Within ML-DFT-r2SCAN, non-crystalline Si–Mg–O (20.3 at.% Si, 19.5 at.% Mg and 60.2 at.% O) (remark: a learned potential made the glass) is found to have an energy of formation of -2.93 eV/atom. Within ML-DFT-r2SCAN, H3RbSn (Pnma, orthorhombic) (temperature: 300) is found to have an isotopically pure average lattice thermal conductivity at 300 K (r2SCAN, BTE) of 1.00 W/(m K).